ML-r²SCAN+rVV10 predicts that non-crystalline Si28.1Al9.1Sr2.4O36.9N23.6 (remark: a learned potential made the glass) has a mean coordination of the cations of 4.24. ML-r²SCAN gives Sr6BiSb2P (P21/c) a r2SCAN gap without the coupling of 1.13 eV. ML-r²SCAN predicts that Mg6IrCu2 (#71) has a density of 4.80 g/cm³. ML-r²SCAN predicts that BaGa2SiN4 (I-42m) has a universal anisotropy index of 0.71. ML-r²SCAN gives Mg5Sc5Sn8 (#1) a mean interband ε2 from 800 to 2500 nm of 40.1. ML-r²SCAN gives BiPdScSe3 (#8) a r2SCAN gap without the coupling of 0.34 eV. ML-r²SCAN predicts that Mg2Ge (#225) has an electron polaron binding of 7 meV. ML-r²SCAN shifted to the HSE06 gap predicts that GaHf3N5 (#14) has a refractive index at 589 nm of 2.91. ML-r²SCAN+rVV10 with HSE06 band edges gives the TmAu(110)/Ba2CaWO6(101) interface (remark: this method failed a lab check; 4f levels left out) a hole barrier of 4.07 eV. ML-r²SCAN + SOC predicts that Cs2HgSnS4 (#14) has a conduction spin splitting of 0.0 meV. ML-r²SCAN+rVV10 predicts that ScPtSb(110) on a Na2S(110) substrate has an interface dipole of 1.69 eV. ML-r²SCAN gives Pr2InS (#166) an interband ε2 (1.5 eV) of 18.9. ML-r²SCAN+U gives Tm6Hf6Mn2Co3S6O46 (#5) a vibrational free energy (50 K) of 79.4 meV/atom. ML-r²SCAN predicts that Bi4Ta2O11 (P1) has a r2SCAN gap without the coupling of 3.11 eV. ML-r²SCAN+rVV10 and r²SCAN predicts that LiInAsAuS6 (#1) has a hole polaron mass of 2.01 m_e. ML-r²SCAN predicts that MoAu3Al2 (#123) has an elastic constant (C12) of 137 GPa.